Machine-learning estimates, not calculations

crystal  symmetry  case  functional  result
zinc-blende ZnS  -  Mo_Zn–V_Zn pair with charge -3  ML-estimated r2SCAN  migration energy 1.54 eV
diamond-cubic Si  -  vacancy-assisted diffusion of substitutional vanadium on Si sites, q = +2  ML-estimated HSE06 hybrid DFT  migration barrier 1.91 eV
Ge  -  +2 state of Fe atom at an interstitial site, diamond-cubic  ML-HSE06  kinetic barrier to long-range diffusion 0.49 eV
La2O3  P-3m1  Re interstitial, q = +1, hexagonal  ML-predicted r2SCAN  migration barrier 1.46 eV
3C-SiC  -  Si-site Fe with an adjacent Si vacancy carrying total charge 0  ML-estimated r2SCAN  rate-limiting migration barrier 4.75 eV
In2O3  -  +1 state of Co_i, bixbyite  estimated r2SCAN  diffusion barrier 0.87 eV
YOF  -  +3 state of interstitial Ti, rhombohedral  ML-estimated r2SCAN  activation energy for migration 2.11 eV
CaF2  Fm-3m  interstitial Au diffusion, fluorite-type, charge +1  ML-HSE06  activation energy for migration 1.31 eV
AlAs  F-43m  0 state of S on the As site paired with a As vacancy, zinc-blende  ML-predicted r2SCAN  long-range migration barrier 2.56 eV
GaSb  F-43m  Ti_Ga–V_Ga pair [+1], zinc-blende  surrogate HSE06  rate-limiting migration barrier 1.85 eV
CdTe  -  N atom at an interstitial site in the +1 charge state, zinc-blende  ML-predicted r2SCAN  hopping barrier for long-range diffusion 0.89 eV
diamond  -  +2 state of Ru in interstitial configuration  surrogate HSE06  long-range migration barrier 3.25 eV
SiGe  F-43m  migration of interstitial iron, ordered zinc-blende, charge +2  ML-HSE06  energy barrier for diffusion (excluding formation) 0.78 eV
Si3N4  -  mobile interstitial Ti in the +1 charge state, β-phase  estimated r2SCAN  long-range migration barrier 0.9 eV
monoclinic ZrO2  -  vacancy-assisted Ca on Zr sites (with V_Zr), q = -6  surrogate r2SCAN  migration barrier 2.5 eV
SiO2  -  vacancy-mediated Br_O (V_O partner) [+3], α-quartz  ML-r2SCAN  rate-limiting migration barrier 3.52 eV